Compound	Symmetry	Method	Result
Ag4HfS4	I-42m	ML-r²SCAN+rVV10 and r²SCAN	maximum piezoelectric energy-harvesting figure of merit (FOM) 1.58 GPa
Sn<sub>2</sub>Zr<sub>3</sub>S<sub>8</sub>	C2/m	ML-r²SCAN + SOC	spin-splitting coefficient α<sub>VB</sub> 0.0000 eV Å